Machine-learning estimates for possibly hypothetical materials

With ML-r2SCAN+rVV10, we obtain for 2L-BiVTe<sub>3</sub> (remark: this method failed a lab check) an ideal work of separation of 0.32 J m-2.